Crystal  Symmetry  System  Functional  Remark  Result
Ba2CaP2  Cmcm  -  ML-r²SCAN+rVV10  -  bulk modulus 35.4 GPa
Sr2InSe4  P-1  (010) face  ML-r²SCAN+rVV10  -  surface energy 0.49 J/m²
BiInN2  Pnma  Bi_i migration, ion charge: 2, path: the easiest  ML-HSE06 on a learned potential's paths  -  migration barrier 0.65 eV
Sr2CaAg2  P4/mbm  (100) face  ML-RPBE  -  adsorption energy of S by RPBE -2.92 eV
BiInO3  Pcca  single Bi ↔ In site swap, charge: 0  ML-r2SCAN  -  energy to exchange two nearby atoms 1.08 eV
LaYb4B  P6/mmm  (11-20) face  ML-r2SCAN  -  work function 2.86 eV
amorphous Si78La18Mg4 oxide  -  -  ML-r2SCAN  a learned potential made the glass  predicted gap with tail states 4.49 eV
Co(0001)–HfGeO4(112) (scheelite type) interface  -  -  ML-r²SCAN+rVV10 with HSE06 band edges  -  electron barrier 2.81 eV